Machine-learning estimates, not calculations

tetragonal YB₄ (100)/tetragonal WSi₂ (110) interface by estimated r2SCAN+rVV10 -> ideal work of separation 2.83 J/m²